Machine-learning estimates for materials that may not exist (not first-principles results).

[ML-r2SCAN+rVV10] Bi2 Mn4 N2 Te1 (C2/m): shear elastic modulus = 21 GPa
[ML-DFT-r2SCAN] Gd1 Mo2 O8 Tl1 (P-3m1): shear elastic modulus = 14 GPa
[ML-DFT-r2SCAN] Ir1 Rh2 Zr2 (I4/mmm): shear elastic modulus = 55 GPa
[ML-DFT-r2SCAN] Si13Ag3 (Amm2): shear elastic modulus = 46 GPa